# Learned estimates of DFT results for possibly hypothetical materials (not simulated directly)

Formula, Space group, Method, Remark, Result
Ta4CoAu, P4/mcc, ML-DFT (r2SCAN), -, imaginary part of the interband dielectric function at 1 eV 41
tetragonal ScAlGaAg, I4mm, ML-DFT (r2SCAN), -, bulk modulus 91 GPa
tetragonal Ra2LaCu2TaO8, P4/mmm, ML-hybrid DFT (HSE06), -, estimated band gap with SOC 2.3 eV
orthorhombic GeSeS, Pmn21, ML-DFT (r2SCAN), -, vm 2.0 km s⁻¹
monoclinic Li2MnGaO4, C2, ML-r2SCAN+U shifted to the HSE06 gap, -, constringence 25
TlLaAs2Se6, P21/c, ML-r2SCAN+rVV10, -, effective hole mass for density of states calculations 1.8 m_0
"a-Ge–Sb–Te–Se (22 at.% Ge, 15 at.% Sb, 25 at.% Te and 38 at.% Se)", -, ML-r2SCAN+rVV10, a learned potential made the glass, mean bond length 2.58 Å
CoAl (110) bonded to BaO-terminated BaZrO3 (001), -, ML-r2SCAN+rVV10, this method failed a lab check, work of adhesion (capped at twice the metal surface energy) 0.8 J/m^2